| Compound | Symmetry | System | Method | Remark | Result |
|---|---|---|---|---|---|
| wurtz-stannite Cu2MgS4Si | - | vacancy on the sulfur sublattice, at the chemical potential limit most favorable to the defect | ML-r2SCAN with HSE06 band edges | further charges may be stable | formation energy with Fermi level in mid gap 2.39 eV |
| Bi15ScV16O64 | I-4m2 | interstitial O, in the growth that favours it most | ML-r2SCAN+rVV10 with HSE06 band edges | further charges may be stable | formation energy with Fermi level in mid gap 1.76 eV |
| Sr4C3O10 | I4/mmm | interstitial O, in the growth that favours it most | ML-r2SCAN with HSE06 band edges | further charges may be stable | formation energy with Fermi level in mid gap 0.77 eV |
| Cu2K4STe2 | P-1, triclinic | magnesium incorporated on the copper sublattice | an ML model of the study of a defect (r2SCAN, against HSE06's band edges) | further charges may be stable | defect's formation energy in mid-gap, under the growth that favours it 1.70 eV |
| Ca5Ga6O14 | Cmc21 | Ge on Ga's site | an ML model of the study of a defect (r2SCAN, against HSE06's band edges) | further charges may be stable | defect's formation energy in mid-gap, under the growth that favours it -0.48 eV |
| HgSe2Zn | Pna21, orthorhombic | selenium self-interstitial, at the chemical potential limit most favorable to the defect | ML-r2SCAN+rVV10 with HSE06 band edges | further charges may be stable | formation energy with Fermi level in mid gap 1.54 eV |
| Be5PoTe4 | I-4, tetragonal | hydrogen in an interstitial position, at the chemical potential limit most favorable to the defect | ML-r2SCAN+rVV10 with HSE06 band edges | further charges may be stable | formation energy with Fermi level in mid gap 1.60 eV |
| AgCu2AsS4 | I-42m | interstitial Au | an ML model of the study of a defect (r2SCAN, against HSE06's band edges) | further charges may be stable | defect's formation energy in mid-gap, under the growth that favours it 1.72 eV |
| Ba2Ge2O8Ru | P4bm, tetragonal | oxygen self-interstitial, at the chemical potential limit most favorable to the defect | ML-r2SCAN with HSE06 band edges | further charges may be stable | formation energy with Fermi level in mid gap 1.62 eV |
| Cu6P4S9 | P1 | Mg on Cu's site, in the growth that favours it most | ML-r2SCAN with HSE06 band edges | further charges may be stable | formation energy with Fermi level in mid gap 1.28 eV |
| Al2ZrO5 | C2/c | Zr on O's site, in the growth that favours it most | ML-r2SCAN with HSE06 band edges | further charges may be stable | formation energy with Fermi level in mid gap 1.53 eV |
| Bi2Te3 | C2/m | N on Te's site, in the growth that favours it most | ML-r2SCAN+rVV10 with HSE06 band edges | further charges may be stable | formation energy with Fermi level in mid gap 3.22 eV |
| TlSb2Se4Cl | C2/m | Sb vacancy, in the growth that favours it most | ML-r2SCAN+rVV10 with HSE06 band edges | further charges may be stable | formation energy with Fermi level in mid gap 0.75 eV |
| Al4B6O15 | R3, rhombohedral | holmium incorporated on the aluminum sublattice, at the chemical potential limit most favorable to the defect | ML-r2SCAN with HSE06 band edges | further charges may be stable | formation energy with Fermi level in mid gap 2.52 eV |
| O8Te2Zr | P2/c, monoclinic | vacancy on the oxygen sublattice, at the chemical potential limit most favorable to the defect | ML-r2SCAN with HSE06 band edges | further charges may be stable | formation energy with Fermi level in mid gap 1.22 eV |
| CSi | P3m1, trigonal | aluminum incorporated on the silicon sublattice, at the chemical potential limit most favorable to the defect | ML-r2SCAN with HSE06 band edges | further charges may be stable | formation energy with Fermi level in mid gap 0.71 eV |